Output of a DFT surrogate for materials that may not exist (not simulated directly)

[ML-r2SCAN meta-GGA] Ba3Mn6Sn5N6 in P1, #1: predicted bandgap = 0.00 eV
[an ML model of the study of a defect (r2SCAN, against HSE06's band edges)] K3LiHf2O6 in C2/m, #12, Cl substitutional on O (remark: further charges may be stable): defect formation energy at mid-gap under the most favorable growth conditions = 1.56 eV